silver iodate in Pnma by ML-hybrid DFT (HSE06) -> α_el 8.7 Å³ per formula unit
Sc2BiCuSe5 in Pnma by ML-hybrid DFT (HSE06) -> α_el 38.5 Å³ per formula unit
germanium selenide in Pnma by ML-r2SCAN and r2SCAN+rVV10 -> α_el 9.6 Å³ per formula unit
lithium strontium orthosilicate in Ama2 by ML-r2SCAN and HSE06 -> α_el 7.9 Å³ per formula unit
MgBe3(CO3)4 in R-3 by ML-DFT (r2SCAN) -> α_el 15.5 Å³ per formula unit
CaMnIrO6 in P-31c by ML-hybrid DFT (HSE06) -> α_el 16.8 Å³ per formula unit
BaSrS4O10 in P-1 by ML-DFT (r2SCAN) -> α_el 22.7 Å³ per formula unit
BaZrV2O8 in C2/m by ML-DFT (r2SCAN) -> α_el 22.0 Å³ per formula unit
BeAsP in P3m1 by ML-r2SCAN and r2SCAN+rVV10 -> α_el 8.7 Å³ per formula unit
CuPI4 in P-42c by ML-DFT (r2SCAN) -> α_el 34.6 Å³ per formula unit
SrCaTe2 in R-3m by ML-hybrid DFT (HSE06) -> α_el 20.2 Å³ per formula unit
Na3Mn(CO3)(AsO4) in P21/m by ML-r2SCAN+U and HSE06 -> α_el 12.7 Å³ per formula unit
PtSiSb in Pbca by ML-DFT (r2SCAN) -> α_el 13.1 Å³ per formula unit
Ba7Ca(O2)8 in I4/mmm by ML-r2SCAN and HSE06 -> α_el 38.2 Å³ per formula unit
GaP2 in P21/c by ML-hybrid DFT (HSE06) -> α_el 10.1 Å³ per formula unit
SrCaAl4O8 in P21 by ML-hybrid DFT (HSE06) -> α_el 15.8 Å³ per formula unit
Rb4KLiRh2F12 in R-3m by ML-DFT (r2SCAN) -> α_el 23.0 Å³ per formula unit
CaCeSe3 in Imma by ML-DFT (r2SCAN) -> α_el 24.5 Å³ per formula unit
Cs5NaCe2(SO4)6 in C2/m by ML-hybrid DFT (HSE06) -> α_el 47.8 Å³ per formula unit
KNaLaIrO5 in P4/nmm by ML-hybrid DFT (HSE06) -> α_el 16.0 Å³ per formula unit
AgGaAl4Te8 in C2 by ML-r2SCAN and r2SCAN+rVV10 -> α_el 74 Å³ per formula unit
CdTaO3F in P21/m by ML-hybrid DFT (HSE06) -> α_el 8.8 Å³ per formula unit
BaZr2O5 in C2 by ML-DFT (r2SCAN) -> α_el 15.0 Å³ per formula unit
BaTiOF4 in Pbcm by ML-hybrid DFT (HSE06) -> α_el 9.0 Å³ per formula unit
Na2Zn3O4 in C2/c by ML-DFT (r2SCAN) -> α_el 12.1 Å³ per formula unit
BaRu2(P2O7)2 in R3 by ML-hybrid DFT (HSE06) -> α_el 29.4 Å³ per formula unit
Gd2Zr2O7 in C2/m by ML-r2SCAN and HSE06 -> α_el 19.7 Å³ per formula unit
gallium molybdate in Pbcn by ML-hybrid DFT (HSE06) -> α_el 26.1 Å³ per formula unit
NaCaMgBe8P7 in P63/m by ML-r2SCAN and r2SCAN+rVV10 -> α_el 39.6 Å³ per formula unit
Na2Cd3O4 in C2/c by ML-DFT (r2SCAN) -> α_el 16.4 Å³ per formula unit
BaMn2Sb2 in P-3m1 by ML-r2SCAN+rVV10 and HSE06 -> α_el 25.8 Å³ per formula unit
potassium tungstate in C2/m by ML-DFT (r2SCAN) -> α_el 10.4 Å³ per formula unit